Predictions of a model fitted to DFT for real and hypothetical materials

LuVO4 (I41/amd, No. 141), Mg-on-Lu substitution; ML-DD-RSH-CAM (remark: further charges may be stable); (+/0) thermodynamic transition level above the valence band edge: 0.97 eV
interface between ScRe2 and c-BN (110); ML-r2SCAN with HSE06 band edges (remark: this method failed a lab check); n-type SBH: 2.90 eV
Mg3N2 (P42/nmc, No. 137); ML-HSE06; estimated VBM–CBM gap: 2.45 eV
GeV2O6(010) (C2/m, No. 12), from the bulk band edges; ML-r2SCAN+U; VBM depth below vacuum: 6.15 eV
Yb on ZnO(10-10); ML-r²SCAN; γ_int: -6.72 J m⁻²
Ba2NiDyAsO3 (P-6); ML-r²SCAN; enthalpy of formation: -2.44 eV per atom
K2Rh2GeO6 (C2/m); ML-HSE06; electronic dielectric constant: 4.05
TlCdInTe3 (Pbcn, No. 60), Cd antisite on the In site; ML-r2SCAN+rVV10 with HSE06 band edges (remark: further charges may be stable); (0/−) thermodynamic transition level above the valence band edge: 0.04 eV
CaTiO3 (R-3, No. 148); ML-TASK; estimated VBM–CBM gap: 4.50 eV
ZrScO (P3m1, No. 156); ML-r²SCAN; estimated VBM–CBM gap: 0.00 eV
In0.5625Al0.4375As0.8125Sb0.1875–InxAl1−xSb (x = 0.1875) heterointerface on In0.25Al0.75Sb(001); ML-HSE06 + spin-orbit coupling (remark: this method failed a lab check); valence band step from the second layer to the first layer: -0.08 eV
HfO2–crystalline Hf3YN4 interface, interfacial oxygen 7 nm⁻²; ML-r²SCAN (remark: a learned potential made the glass; this method failed a lab check); Φ_m,eff: 4.17 eV
Fe4CrAlO6 (P1, No. 1); ML-r2SCAN+U; estimated VBM–CBM gap: 1.48 eV
monolayer ZrS2 on Sb(01-12); ML-r2SCAN+rVV10; unrelaxed work of adhesion: 0.37 J m⁻²
a-SiYAlOx (Si:Y:Al = 73:20:7); ML-HSE06 (remark: a learned potential made the glass); estimated band gap including tail states: 5.91 eV
Co5Pt6Ge(103) (Immm, No. 71); an ML model of the study of adsorption in HSE06 (starting from r2SCAN's structures); energy of adsorption of H2O from the Heyd–Scuseria–Ernzerhof (HSE06) functional: -0.46 eV